Crystal, Method, Valence band offset of CaP with respect to NiFe2O4 [eV]
P-62m CaP(10-10) on Imma NiFe2O4(100) [spinel (110)], ML-r2SCAN+rVV10 with HSE06 band edges, 1.19